Estimated by a model fitted to DFT

R-3m PtCoO2(01-12) on Fdd2 Au2O3(100) by ML-r2SCAN+rVV10 (remark: this method failed a lab check: work of separation) -> separation work 1.85 J/m2
Pm-3m ScPt(111) on P-3m1 PtSe2(0001) by ML-r2SCAN+rVV10 -> separation work 1.68 J/m2